Estimates for ideal, clean interfaces

Pm-3m Ni3Si(110) on Cmcm LaRh(010) | estimated r2SCAN+rVV10 | ideal work of separation 2.93 J/m2
ScPt (110)/Y3Ge5 (001) junction | estimated r2SCAN+rVV10 | ideal work of separation 2.17 J/m2
NbRu (111)/tetragonal PbTiO3 (100) junction | estimated r2SCAN+rVV10 (remark: this method failed a lab check: work of separation) | ideal work of separation 2.88 J/m2
ZrB12 (111)/In (101) junction | estimated r2SCAN+rVV10 | ideal work of separation 1.72 J/m2